Note: every value here is a machine-learned estimate of the named method's result; none was calculated or measured. Some random noise has been added.

Note on V (110) in contact with rutile-structured TiO$_{2}$ (100) across an interface containing 1.1e15 atoms/cm² of Si (remark: this method failed a lab check: a work of adhesion's change between two substrates): relaxed separation energy per unit area with estimated r2SCAN+rVV10 is 1.3 J m⁻².
System: the Ta (110)/ZrN (001) stack with an amount of P equivalent to 2/3 ML between the layers (remark: this method has passed no lab check, and failed one on pairs that react); functional: estimated r2SCAN+rVV10; separation energy per unit area (after relaxation, impurity kept on the side that minimizes the energy): 2.0 J m⁻².
With exchange and correlation described by estimated r2SCAN, the relaxed separation work for ZrSiO$_{4}$ (101) covered first with B at an areal density of 9.6 nm^-2 and then with Sn (100) (remark: not checked against measurements) is 0.5 J m⁻².
Next is Hf (0001) bonded to polar orthorhombic hafnia-structured ZrO$_{2}$ (210) with Ti at a coverage of 1.08 ML in between (remark: this method failed a lab check: a work of adhesion's change between two substrates), where estimated r2SCAN+rVV10 puts the relaxed interfacial work of separation at about 2.68 J m⁻².
The value we adopt for the estimated r2SCAN interfacial work of separation (both surfaces relaxed, impurity retained by the one that binds it more strongly) of CuZn (110) deposited over 7.4e14 atoms/cm² of Cl on N-terminated tungsten carbide-structured TaN (0001) (remark: not checked against measurements) is 0.0 J m⁻².
